Estimates for ideal, clean interfaces

1. Fm-3m NaH(100) on Pnma NdBO3(101): surrogate r2SCAN+rVV10 work of separation 0.6 J/m^2
2. I41/amd YSi2(001) on P4/mbm Hf3Ge2(111): surrogate r2SCAN+rVV10 work of separation 3 J/m^2